# Approximate values from a learned model (not first-principles results)

silver containing dissolved iron at 500 kelvin by ML-DFT-r2SCAN → grain boundary segregation free energy -0.10 eV
Bi in Rh at 850 K by ML-DFT-r2SCAN → grain boundary segregation free energy -0.91 eV
gold containing dissolved iridium at 400 kelvin by ML-DFT-r2SCAN → grain boundary segregation free energy -0.07 eV
ruthenium containing dissolved zirconium at 550 kelvin by ML-DFT-r2SCAN → grain boundary segregation free energy -0.65 eV